Within ML-HSE06 hybrid DFT, Li₂HfAs₂ (P3̄m1, No. 164) is found to have a predicted electronic band gap of 0.03 eV.